Surrogate-model predictions

a film of cubic CsPbCl3 (110) on tetragonal BaHI (001) was studied in estimated r2SCAN+rVV10, where its work of separation W_sep equals 0.3 J/m2.
Within estimated r2SCAN+rVV10, a film of cubic V3Si (111) on hexagonal C (0001) is found to have a work of separation W_sep of 1.4 J/m2.